Properties predicted by machine learning for materials that may not exist (not simulated directly)

SnBr4 [P21/c], (013) surface by ML-DFT (r2SCAN) -> surface energy 0.03 J/m²
Ga₇YP₈ [Cm, monoclinic], iron incorporated on the yttrium sublattice by an ML model of the study of a defect (r2SCAN, against HSE06's band edges) (remark: further charges may be stable) -> defect's formation energy in mid-gap, under the growth that favours it 1.35 eV
NdPdI [P-3m1, trigonal] by ML-r2SCAN+rVV10 -> mean lattice thermal conductivity with one isotope of each element at 300 K by the Boltzmann equation in r2SCAN 1.27 W/(m K)
RuAl(110) on N-ended Ti3AlN(111) (antiperovskite structure) by ML-r2SCAN+rVV10 (remark: this method failed a lab check) -> work of separation 4.08 J/m²
In8As9P3Se6 [Ibam] by ML-r2SCAN+rVV10 -> formation energy -0.32 eV per atom
Ti₄C₃O [R-3m, rhombohedral], C–O antisite pair, charge: 0 by ML-DFT (r2SCAN) -> energy to exchange two nearby atoms -0.22 eV
amorphous Co27Fe62Ta11 by ML-DFT (r2SCAN) (remark: a learned potential made the glass; the modulus is about 15% above a fully relaxed glass's) -> Young's modulus 159 GPa
F-43m ZnS(110)/Pnma LaCrO₃(100) stack by ML-r2SCAN+rVV10 (remark: this method failed a lab check) -> work of separation 1.36 J/m²
SrLaAlSiO₆ [P1, triclinic] by ML-DFT (r2SCAN) -> bulk modulus 184 GPa
Ca₄Al₈Zn₇In [R-3, rhombohedral] by ML-DFT (PBEsol) -> resistivity at 300 K 20.7 μΩ cm
CaSnO3/KTa0.5Nb0.5O3 on PbSn0.75Ti0.25O3(001) by an ML model of a dielectric-dependent hybrid + spin-orbit coupling (remark: this method failed a lab check) -> electron barrier from the first layer into the second -0.73 eV
NaTaN₂ [Fd-3m, cubic] by ML-hybrid DFT (HSE06) -> electronic permittivity 8.01
Ta(110)/KBr(001) stack by ML-r2SCAN+rVV10 with HSE06 band edges -> electron barrier 1.53 eV
LiHg₂Ga (100) [P4₂/mnm, tetragonal] by ML-r2SCAN+rVV10 -> surface energy 0.59 J/m²
monolayer arsenene on Ru(10-11) by ML-r2SCAN+rVV10 -> unrelaxed work of separation 2.89 J/m²
In₀.₉₃₇₅Al₀.₀₆₂₅As₀.₈₁₂₅Sb₀.₁₈₇₅/AlAs₀.₂₅Sb₀.₇₅ heterojunction, pseudomorphic on GaSb(110) by ML-HSE06 + spin-orbit coupling (remark: this method failed a lab check) -> electron barrier from the first layer into the second 1.21 eV
amorphous Al51Si49 oxynitride with 20% N by ML-DFT (r2SCAN) (remark: a learned potential made the glass) -> formation energy -2.58 eV/atom
Ti₂Ag₆N (331) [F-43m, cubic] by ML-DFT (r2SCAN) -> work function 4.16 eV
Ta₂Fe₃AlSb [R3m, rhombohedral] by ML-r2SCANh -> predicted band gap 1.33 eV
Rh, dilute Cr impurity by ML-DFT (r2SCAN) -> heat of solution from its element -0.57 eV
V(110)/BaO-terminated BaZrO₃(001) stack by ML-r2SCAN+rVV10 with HSE06 band edges -> electron barrier 0.52 eV
a-Al₂O₃ with a largely disordered Ca₃Sc metal gate by ML-DFT (r2SCAN) (remark: a learned potential made the glass; this method failed a lab check) -> effective work function 3.17 eV
Mn2Ga13 [Cm], (010) surface by ML-DFT (r2SCAN) -> adsorption energy of S by r2SCAN -1.35 eV
crystalline Mo3Ti on amorphous HfO2 by ML-DFT (r2SCAN) (remark: a learned potential made the glass; this method failed a lab check) -> effective work function 3.90 eV